{"compound": "SrSnO3(001) [Pnma]/FeB(001) [Pnma] interface", "method": "ML-r2SCAN+rVV10", "remark": "this method failed a lab check", "work of separation [J/m²]": 2.39}
{"compound": "Nd4N2Te3", "space_group": "Pnma", "system": "(101) surface, from the bulk band edges", "method": "ML-HSE06", "remark": "4f levels left out", "ionization energy [eV]": 4.73}
{"compound": "Ga2AlAsSe3", "space_group": "Cm", "method": "ML-HSEsol", "estimated band gap [eV]": 1.43}
{"compound": "amorphous SiO2/HfO2 gate stack with 75% Ge–25% Sr oxide dipole layer", "method": "ML-r2SCAN", "remark": "a learned potential made the glass; this method failed a lab check; the HfO2 is largely crystalline", "threshold shift [V]": -0.407}
{"compound": "Ho4GeB", "space_group": "P21/m", "method": "ML-r2SCAN", "shear modulus [GPa]": 39.0}
{"compound": "ML MoSSe (Se side down) on a Cu3Au(111) electrode", "method": "ML-r2SCAN+rVV10", "unrelaxed work of separation [J/m²]": 0.75}
{"compound": "Co4CaO4(100) surface", "space_group": "I4/m", "method": "ML-r2SCAN", "work function [eV]": 3.48}
{"compound": "HgNiSe2", "space_group": "I4/mcm", "system": "neutral point defect v(Ni), Ni-rich", "method": "ML-r2SCAN+rVV10", "defect formation energy [eV]": 1.11}